# A fitted model's guesses for known or invented materials (not simulated directly)

ML-HSE06 + spin-orbit coupling run on In0.75Ga0.25As/In0.25Ga0.75As on InP(110) (remark: this method failed a lab check) finished: valence-band edge of In0.75Ga0.25As above that of In0.25Ga0.75As = 0.03 eV
ML-HSE06 + spin-orbit coupling run on junction between HgxZn1−xS (x = 0.625) and Hg0.25Zn0.5Mg0.25S grown on Ge(110) (remark: this method failed a lab check) finished: valence-band edge of Hg0.625Zn0.375S above that of Hg0.25Zn0.5Mg0.25S = 0.44 eV
ML-HSE06 + spin-orbit coupling run on junction between In0.375Al0.625As0.625P0.375 and Si1−xGex (x = 0.5625) grown on Ge(110) (remark: this method failed a lab check) finished: valence-band edge of In0.375Al0.625As0.625P0.375 above that of Si0.4375Ge0.5625 = -0.66 eV
ML-HSE06 + spin-orbit coupling run on junction between Al0.25Ga0.75As0.5Sb0.5 and AlxGa1−xSb (x = 0.8125) grown on InP(110) (remark: this method failed a lab check) finished: valence-band edge of Al0.25Ga0.75As0.5Sb0.5 above that of Al0.8125Ga0.1875Sb = -0.28 eV
ML-HSE06 + spin-orbit coupling run on junction between In0.5Al0.5As0.75Sb0.25 and In0.25Al0.5625Ga0.1875As0.25Sb0.75 grown on GaSb(001) (remark: this method failed a lab check) finished: valence-band edge of In0.5Al0.5As0.75Sb0.25 above that of In0.25Al0.5625Ga0.1875As0.25Sb0.75 = -0.23 eV
ML-HSE06 + spin-orbit coupling run on junction between GaAs1−xSbx (x = 0.125) and InxAl1−xP (x = 0.3125) grown on In0.3125Al0.6875P(110) (remark: this method failed a lab check) finished: valence-band edge of GaAs0.875Sb0.125 above that of In0.3125Al0.6875P = 1.16 eV
ML-HSE06 + spin-orbit coupling run on junction between AlxGa1−xN (x = 0.25) and MgxZn1−xO (x = 0.25) grown on GaN(10−10) (remark: this method failed a lab check) finished: valence-band edge of Al0.25Ga0.75N above that of Mg0.25Zn0.75O = 0.01 eV
ML-HSE06 + spin-orbit coupling run on junction between GaP and AlxGa1−xAs (x = 0.875) grown on GaAs(001) (remark: this method failed a lab check) finished: valence-band edge of GaP above that of Al0.875Ga0.125As = 0.22 eV
ML-HSE06 + spin-orbit coupling run on junction between InxGa1−xAs (x = 0.8125) and In0.4375Ga0.5625As0.3125Sb0.6875 grown on InP(001) (remark: this method failed a lab check) finished: valence-band edge of In0.8125Ga0.1875As above that of In0.4375Ga0.5625As0.3125Sb0.6875 = -0.66 eV
ML-HSE06 + spin-orbit coupling run on junction between AlAs1−xSbx (x = 0.125) and GaAs grown on InP(110) (remark: this method failed a lab check) finished: valence-band edge of AlAs0.875Sb0.125 above that of GaAs = -0.40 eV
ML-HSE06 + spin-orbit coupling run on Si0.15625Ge0.71875Sn0.125/Si0.0625Ge0.84375Sn0.09375 on Si0.375Ge0.625(001) (remark: this method failed a lab check) finished: valence-band edge of Si0.15625Ge0.71875Sn0.125 above that of Si0.0625Ge0.84375Sn0.09375 = -0.03 eV
ML-HSE06 + spin-orbit coupling run on junction between In0.25Ga0.75As0.75Sb0.25 and InP grown on GaSb(001) (remark: this method failed a lab check) finished: valence-band edge of In0.25Ga0.75As0.75Sb0.25 above that of InP = 0.60 eV
ML-HSE06 + spin-orbit coupling run on junction between In0.125Ga0.875As0.25Sb0.75 and ZnSe1−xTex (x = 0.8125) grown on InAs(001) (remark: this method failed a lab check) finished: valence-band edge of In0.125Ga0.875As0.25Sb0.75 above that of ZnSe0.1875Te0.8125 = 0.70 eV
ML-HSE06 + spin-orbit coupling run on junction between GaP1−xSbx (x = 0.8125) and InxAl1−xP (x = 0.25) grown on InP(001) (remark: this method failed a lab check) finished: valence-band edge of GaP0.1875Sb0.8125 above that of In0.25Al0.75P = 1.20 eV
ML-HSE06 + spin-orbit coupling run on junction between Al0.25In0.75As0.0625P0.9375 and In0.375Al0.625As0.5Sb0.5 grown on InP0.625Sb0.375(001) (remark: this method failed a lab check) finished: valence-band edge of Al0.25In0.75As0.0625P0.9375 above that of In0.375Al0.625As0.5Sb0.5 = -0.35 eV
ML-HSE06 + spin-orbit coupling run on junction between Si1−xGex (x = 0.53125) and GaAs grown on Si0.75Ge0.25(001) (remark: this method failed a lab check) finished: valence-band edge of Si0.46875Ge0.53125 above that of GaAs = 0.06 eV
ML-HSE06 + spin-orbit coupling run on junction between In0.8125Ga0.1875As0.875Sb0.125 and GaAs1−xPx (x = 0.4375) grown on InAs(001) (remark: this method failed a lab check) finished: valence-band edge of In0.8125Ga0.1875As0.875Sb0.125 above that of GaAs0.5625P0.4375 = -0.11 eV
ML-HSE06 + spin-orbit coupling run on junction between Al0.0625Ga0.9375As0.5625Sb0.4375 and InxAl1−xSb (x = 0.5625) grown on In0.375Ga0.625P(001) (remark: this method failed a lab check) finished: valence-band edge of Al0.0625Ga0.9375As0.5625Sb0.4375 above that of In0.5625Al0.4375Sb = -0.55 eV
ML-HSE06 + spin-orbit coupling run on junction between AlAs and Al0.875Ga0.125As0.8125P0.1875 grown on In0.375Al0.625As(001) (remark: this method failed a lab check) finished: valence-band edge of AlAs above that of Al0.875Ga0.125As0.8125P0.1875 = -0.04 eV
ML-HSE06 + spin-orbit coupling run on junction between InxGa1−xAs (x = 0.125) and InxGa1−xP (x = 0.5) grown on InP(001) (remark: this method failed a lab check) finished: valence-band edge of In0.125Ga0.875As above that of In0.5Ga0.5P = 0.38 eV
ML-HSE06 + spin-orbit coupling run on junction between Si1−xSnx (x = 0.09375) and Si1−xGex (x = 0.0625) grown on InP(001) (remark: this method failed a lab check) finished: valence-band edge of Si0.90625Sn0.09375 above that of Si0.9375Ge0.0625 = 0.05 eV
ML-HSE06 + spin-orbit coupling run on junction between Hg0.5625Cd0.4375S0.25Se0.75 and ZnTe grown on InP(001) (remark: this method failed a lab check) finished: valence-band edge of Hg0.5625Cd0.4375S0.25Se0.75 above that of ZnTe = -0.57 eV
ML-HSE06 + spin-orbit coupling run on junction between CdTe and ZnxCd1−xTe (x = 0.5) grown on CdTe(110) (remark: this method failed a lab check) finished: valence-band edge of CdTe above that of Zn0.5Cd0.5Te = -0.09 eV
ML-HSE06 + spin-orbit coupling run on junction between AlxGa1−xN (x = 0.5) and In0.0625Al0.25Ga0.6875N grown on AlN(0001) (remark: this method failed a lab check) finished: valence-band edge of Al0.5Ga0.5N above that of In0.0625Al0.25Ga0.6875N = -0.39 eV
ML-HSE06 + spin-orbit coupling run on junction between ZnxCd1−xSe (x = 0.4375) and HgxCd1−xSe (x = 0.6875) grown on Zn0.5Cd0.5Se(001) (remark: this method failed a lab check) finished: valence-band edge of Zn0.4375Cd0.5625Se above that of Hg0.6875Cd0.3125Se = -0.52 eV
ML-HSE06 + spin-orbit coupling run on junction between Al0.5Ga0.5As0.25Sb0.75 and InxAl1−xP (x = 0.5625) grown on InP(110) (remark: this method failed a lab check) finished: valence-band edge of Al0.5Ga0.5As0.25Sb0.75 above that of In0.5625Al0.4375P = 1.04 eV
ML-HSE06 + spin-orbit coupling run on junction between ZnxCd1−xSe (x = 0.25) and ZnSe1−xTex (x = 0.8125) grown on Zn0.25Cd0.75Se(001) (remark: this method failed a lab check) finished: valence-band edge of Zn0.25Cd0.75Se above that of ZnSe0.1875Te0.8125 = -0.73 eV
ML-HSE06 + spin-orbit coupling run on junction between InxGa1−xP (x = 0.25) and GaAs1−xSbx (x = 0.625) grown on InP(001) (remark: this method failed a lab check) finished: valence-band edge of In0.25Ga0.75P above that of GaAs0.375Sb0.625 = -0.65 eV
ML-HSE06 + spin-orbit coupling run on Zn0.1875Cd0.8125Se/InP on In0.375Al0.625As(001) (remark: this method failed a lab check) finished: valence-band edge of Zn0.1875Cd0.8125Se above that of InP = -0.28 eV
ML-HSE06 + spin-orbit coupling run on junction between ZnSe and CdSe grown on InP(001) (remark: this method failed a lab check) finished: valence-band edge of ZnSe above that of CdSe = 0.03 eV
ML-HSE06 + spin-orbit coupling run on junction between InxGa1−xSb (x = 0.25) and GaAs grown on GaAs0.25Sb0.75(001) (remark: this method failed a lab check) finished: valence-band edge of In0.25Ga0.75Sb above that of GaAs = 0.54 eV
ML-HSE06 + spin-orbit coupling run on junction between MgS1−xTex (x = 0.25) and Cd0.0625Mg0.9375Se0.9375Te0.0625 grown on InP(110) (remark: this method failed a lab check) finished: valence-band edge of MgS0.75Te0.25 above that of Cd0.0625Mg0.9375Se0.9375Te0.0625 = 0.19 eV